Estimated by a model fitted to DFT

We ran ML-HSE06 on a single Hf atom replacing La in the first coordination shell of the Cu-on-La substitution in rhombohedral LaAlO3 and found that its binding energy for Cu_La(0) + Hf_La(+1) → Cu_La–Hf_La(+1) is 0.35 eV.
When a pair made of scandium incorporated on the lanthanum sublattice and interstitial vanadium in A-La2O3 is calculated with ML-DFT-HSE06, the pairing energy (isolated defects minus complex) for Fermi level at the conduction band minimum is 0.45 eV.
We ran ML-HSE06 on a complex of In on the Ga site and an extra, interstitial Co atom in wurtzite GaN (remark: shallow levels aren't counted) and found that its ε(+3/+2) above the valence band maximum is 0.09 eV.
We ran ML-estimated HSE06 on a nearest-neighbor pair of Si on the In site and Mg in place of one Ga atom in InGaZnO4 (space group P2/m) (an ordered alloy) (remark: shallow levels aren't counted) and found that its +1/0 level relative to the VBM is 0.3 eV.
We ran ML-hybrid DFT (HSE06) on a substitutional C impurity at the Si site neighboring a substitutional vanadium impurity at the Si site in zinc-blende Si₀.₅Ge₀.₅ (chemically ordered alloy) and found that its pair binding energy for (C_Si-vanadium_Si)[+1] from C_Si[0] + vanadium_Si[+1] (energy released on pairing) is 0.03 eV.
We ran ML-estimated HSE06 on substitutional As on the O sublattice paired with Sn in place of one Hf atom in monoclinic HfO2 (space group P21/c) and found that its association energy for As_O(+7) + Sn_Hf(0) → As_O–Sn_Hf(+7) is 0.11 eV.
We ran surrogate HSE06 on Zr on the Si site beside an Ag_Si substitution in α-quartz SiO2 (remark: shallow levels aren't counted) and found that its location of ε(+1/0) above the valence band edge is 0.67 eV.
We ran surrogate r2SCAN on vacancy-mediated Cu_B (V_B partner) [-2] in BAs (zinc-blende) and found that its energy barrier for diffusion (excluding formation) is 3.28 eV.
We ran surrogate HSE06 on a complex of Ni at an interstitial site and one Sr atom in place of a host Ga atom at nearest-neighbour separation in zinc-blende GaAs (remark: shallow levels aren't counted) and found that its 0/-1 thermodynamic level (from VBM) is 0.55 eV.
We ran estimated HSE06 on the N_O-Sc_Ti complex in rutile TiO2 (remark: shallow levels aren't counted) and found that its location of ε(+4/+3) above the valence band edge is 1.57 eV.
When Fe(i)^+1 in Si2N2O (space group Cmc21) (orthorhombic) is calculated with estimated r2SCAN, the energy barrier for diffusion (excluding formation) is 0.48 eV.
When vacancy-assisted K on Ti sites (with V_Ti) in hcp Ti is calculated with ML-predicted r2SCAN, the migration barrier is 1.15 eV.